Learned estimates of DFT results (not simulated directly).

With an ML model of a learned potential, we obtain for amorphous Ga$_8$Ge$_7$Sb$_{16}$Se$_{69}$ a dens. of 4.72 g cm⁻³.

With ML-r²SCAN+rVV10 with HSE06 band edges, we obtain for a vanadium antisite on the nickel site in Ni$_3$V$_2$S$_8$ (space group Pbam) (Δμ at the growth limit of lowest defect ΔH$_f$) (remark: further charges may be stable) a defect formation enthalpy with the Fermi energy at midgap of 0.49 eV.